# Surrogate-model predictions

tetragonal In5Se8Tl3 (I422, #97) by ML-HSE06 => high-frequency dielectric constant ε∞ 9
monoclinic Ca6Mn5O18Ti (P21/c, #14) by ML-HSE06 => high-frequency dielectric constant ε∞ 6.4
monoclinic Ba2F10HP (Pm, #6) by ML-r2SCAN and r2SCAN+rVV10 => high-frequency dielectric constant ε∞ 2.1
K3Li5Tl5Ag2F25 (P-1) by ML-r2SCAN => high-frequency dielectric constant ε∞ 2.7
tetragonal F7KPb2Rb2 (I4/mmm, #139) by ML-HSE06 => high-frequency dielectric constant ε∞ 2.4
monoclinic Al4As2PSb (P21, #4) by ML-r2SCAN => high-frequency dielectric constant ε∞ 9
triclinic Cl18Fr2Rb4Sn3Zn3 (P1, #1) by ML-HSE06 => high-frequency dielectric constant ε∞ 3.0
triclinic C12H10Cl2HgN2O4 (P-1, #2) by ML-HSE06 => high-frequency dielectric constant ε∞ 3.1
trigonal CN2O2Si2 (P-3m1, #164) by ML-r2SCAN => high-frequency dielectric constant ε∞ 2.8
rhombohedral O12P3SbZr (R3c, #161) by ML-HSE06 => high-frequency dielectric constant ε∞ 2.7
triclinic Ca3MgO5Sr (P-1, #2) by ML-PBEsol+U => high-frequency dielectric constant ε∞ 3.7
orthorhombic Bi3Ca2Fe3O12Sr (Cmc21, #36) by ML-HSE06, on the structure from r2SCAN+U => high-frequency dielectric constant ε∞ 4.9
monoclinic O13SrTi6 (P21, #4) by ML-r2SCANh => high-frequency dielectric constant ε∞ 5.1
Ba8V3HgO12F4 (Pmmn) by ML-HSE06 => high-frequency dielectric constant ε∞ 3.8
ZnAsS3 (C2/m) by ML-r2SCAN => optical dielectric constant calculated with r2SCAN 6.6
GaZrSbO6 (P-1) by ML-HSE06 => high-frequency dielectric constant ε∞ 4.0